These calculated values have been blurred a little, so none is exact

romarchite (SnO), single Sn vacancy next to the K_Sn substitutional defect
functional: approximate HSE06
remark: the host may rearrange around K_Sn–v_Sn(-1); at or just beyond a band edge in HSE06
position of the -1/-3 level above the VBM: -0.2 eV

zinc-blende GaAs [F-43m], In-on-Ga substitution directly beside an interstitial H atom
functional: approximate HSE06
+1/-1 level, VBM-referenced: 0.85 eV

α-quartz SiO2, F-on-O substitution immediately neighbouring a single C atom replacing Si
functional: approximate HSE06
0/-1 charge-state transition energy above the VBM: 6.5 eV

Hf0.5Zr0.5O2 in hafnia's polar orthorhombic form, with Hf and Zr in alternate (001) planes, nearest-neighbour pair of the Ta-on-Hf substitution and the O vacancy
functional: approximate HSE06
remark: some electrons of Ta_Hf–v_O(-5) may be the host's own; Ta_Hf–v_O(-5) may not be converged
E(-3/-5) − E_VBM: 5.18 eV

wurtzite AlN, complex of Hf at an Al site and substitutional Zr on the Al sublattice
functional: approximate HSE06
energy of the 0/-1 transition above the valence band top: 5.62 eV

zinc-blende AlAs [F-43m], O on As's site next to a vacancy of As
functional: approximate HSE06
remark: the host may rearrange around O_As–v_As(+2); O_As–v_As can rearrange into a lower defect; at or just beyond a band edge in HSE06
(+4/+2) level measured from the valence band maximum: -0.23 eV

monoclinic HfO2, nearest-neighbor pair of substitutional N on the O sublattice and a N_O substitution
functional: approximate HSE06
location of ε(+2/+1) above the valence band edge: 1.92 eV

4H-SiC, Cl occupying one C site and Mg on the Si sublattice on neighbouring sites
functional: approximate HSE06
transition level above valence band (+1/0): 3.01 eV